# Values estimated by a neural network

ML-r2SCAN+rVV10 run on bismuth(0001)/1L-Sb2Te3 finished: energy per unit area to separate the interface into unrelaxed slabs = 0.34 J/m2
ML-r2SCAN+rVV10 run on aluminum(110)/1L-TiS3 finished: energy per unit area to separate the interface into unrelaxed slabs = 2.09 J/m2